In place of calculations or measurements, all entries below give a machine-learned model's estimate of what the named method would yield. Some random noise has been added.

For reference, the estimated r2SCAN+rVV10 relaxed work of separation (impurity left on the energetically preferred surface) for the interface between In (101) and TiSi-terminated Mn5Si3-type Ti₅Si₃ (101̄1) containing Cl at an areal density of 13.1 nm^-2 (remark: this method has passed no lab check, and failed one on pairs that react) is 0.5 J/m2.
Our estimated r2SCAN+rVV10 estimate of the work of separation (relaxed separated slabs minus the joined interface, per unit area, with the impurity on its preferred side) for Cu (111)/B-terminated rhenium diboride-type ReB₂ (0001) with 3/4 ML of S between film and substrate (remark: this method has passed no lab check, and failed one on pairs that react) is 1.0 J/m2.
The estimated r2SCAN data give the relaxed work of separation (impurity left on the energetically preferred surface) for the Au (111)/C40-type TaSi₂ (112̄1) interface with a sheet density of 3.5e14 B atoms per cm² (remark: not checked against measurements) as 2.1 J/m2.
The estimated r2SCAN+rVV10 prediction for the relaxed separation energy per unit area of the Pt (001)/monoclinic tungsten trioxide-type WO₃ (010) interface with O at 3.6 atoms per nm² (remark: this method failed a lab check: a work of adhesion's change between two substrates) is 0.6 J/m2.
For the Cr (110)/MnP-type NiGe (210) interface with H impurities at 1.1e15 cm⁻² (remark: this method has passed no lab check, and failed one on pairs that react), we find the estimated r2SCAN+rVV10 relaxed separation work (lower of the values for leaving the impurity on the film or on the substrate) to be 1.9 J/m2.
